Estimated by a model fitted to DFT

film of P6/mmm TaB₂ (0001) on I4/mcm CoSn₂ (101); surrogate r²SCAN+rVV10; work of separation per unit area: 3.51 J m⁻²
film of Fm3̄m Al (111) on C2/m Sc₂Si₂O₇ (010); surrogate r²SCAN+rVV10 (remark: this method failed a lab check: work of separation); work of separation per unit area: 1.1 J m⁻²
film of R3̄m PtTe (0001) on I4₁/amd ScPO₄ (100); surrogate r²SCAN+rVV10 (remark: this method failed a lab check: work of separation); work of separation per unit area: 0.32 J m⁻²
film of P3̄m1 HfSe₂ (0001) on Pmn2₁ Ag₃AsS₄ (010); surrogate r²SCAN+rVV10; work of separation per unit area: 0.28 J m⁻²
Au(001) on Na2O(111) (antifluorite structure); surrogate r²SCAN+rVV10 (remark: this method failed a lab check: a work of adhesion's change between two substrates); interface separation energy: 0.74 J m⁻²
film of I4/mmm In (110) on R3̄c Ga₂O₃ (011̄2); surrogate r²SCAN+rVV10 (remark: this method failed a lab check: work of separation); work of separation per unit area: 0.88 J m⁻²
Cmcm Sr3Sn2O7(100) on Fm-3m LiF(100); surrogate r²SCAN+rVV10; work of separation per unit area: 0.62 J m⁻²
Pm-3m FeNi3(100) on Pm-3m AuZn(100); surrogate r²SCAN+rVV10; work of separation per unit area: 3.72 J m⁻²